crystal	space group	case	functional	remark	result
trigonal Pr$_{2}$O$_{3}$ (0001) with a cubic RbCl (100) overlayer	-	-	ML-r2SCAN+rVV10 with HSE06 band edges	4f levels left out	valence band offset of RbCl with respect to Pr$_{2}$O$_{3}$ -1.28 eV
(11$\bar{1}$) Fe$_{2}$BeTe$_{2}$O$_{8}$Br$_{2}$ surface	P2$_{1}$/m, #11	-	ML-r²SCAN	-	surface energy γ 0.34 J/m2
V$_{2}$Ge$_{2}$Os$_{3}$W	Fm$\bar{3}$m, #225	-	ML-r2SCAN+rVV10	-	incompressibility 290 GPa
crystalline V$_{3}$Ru on an amorphous Al$_{2}$O$_{3}$ substrate	-	-	ML-r²SCAN	a learned potential made the glass; this method failed a lab check	Φ$_{m}$,eff 4.13 eV
tetragonal Mo$_{3}$B$_{2}$ (201) on top of perovskite LaLuO$_{3}$ (111)	-	-	ML-r2SCAN+rVV10 with HSE06 band edges	this method failed a lab check	electron Schottky barrier 3.09 eV
FeMnF$_{6}$	P$\bar{3}$, #147	-	ML-r2SCAN+U	-	ΔE$_{f}$ -2.69 eV atom⁻¹
Cu$_{3}$CoLi$_{2}$B$_{6}$S$_{12}$	P2$_{1}$, #4	copper vacancy	ML-HSE	further charges may be stable	(0/-1) acceptor level above the valence band 0.26 eV
K2HfMg3B8O18	R-3	-	ML-r2SCAN, quasi-harmonic to first order	-	mean linear thermal expansion coefficient at 300 K from r2SCAN 9.1 ×10⁻⁶ K⁻¹
Ta$_{3}$Ti on an amorphous ZrO$_{2}$ substrate	-	-	ML-r²SCAN	a learned potential made the glass; this method failed a lab check	Φ$_{m}$,eff 3.87 eV
Ag$_{7}$Ni$_{2}$Mg$_{30}$Sr$_{9}$	Immm, #71	-	ML-r²SCAN	-	ω$_{p}$ 3.48 eV
(10$\bar{2}$) CaSr$_{2}$SO$_{6}$ surface	P2$_{1}$/c, #14	-	ML-r²SCAN	-	ionization potential (IP) 4.30 eV
(010) Cu$_{5}$LaBa$_{2}$S$_{6}$ surface	Immm, #71	from the bulk band edges	ML-HSE	-	ionization potential (IP) 4.66 eV
amorphous Y-Ge-O (cation ratio Y:Ge = 57:43)	-	-	ML-r2SCAN with HSE06's shift	a learned potential made the glass; this method failed a lab check	predicted optical gap E$_{opt}$ from Tauc extrapolation 5.00 eV
amorphous Y$_{17}$Ta$_{14.1}$Sr$_{5.9}$O$_{55.4}$N$_{7.6}$	-	-	ML-r²SCAN	a learned potential made the glass	static dielectric constant ε$_{0}$ 18.5
amorphous tin-tellurium-sulfur (5 at.% Sn, 6 at.% Te and 89 at.% S)	-	-	ML-r2SCAN with HSE06's shift	a learned potential made the glass; this method failed a lab check	predicted optical gap E$_{opt}$ from Tauc extrapolation 1.81 eV
Nb$_{3}$Ge$_{5}$	I$\bar{4}$2m, #121	-	ML-GGA-PBEsol	-	shear modulus of elasticity 100 GPa